formula  symmetry  system  theory  remark  result
CN3Tc2  P2_1, #4  -  ML-r2SCAN  -  shear modulus 172 GPa
CuSi3Y3  C2/m, #12  paired Cu-on-Si and Si-on-Cu antisites, charge: 0  ML-r2SCAN  -  energy to exchange two nearby atoms 1.10 eV
1L-phosphorene contacted by vanadium ditelluride  -  -  ML-r2SCAN+rVV10 with HSE06 band edges  this method failed a lab check  electron barrier 0.96 eV
a-Nb0.9Ga0.1O2.4/gallium nitride heterojunction  -  -  ML-r2SCAN with hybrid band edges  a learned potential made the glass; this method failed a lab check  electron barrier 0.83 eV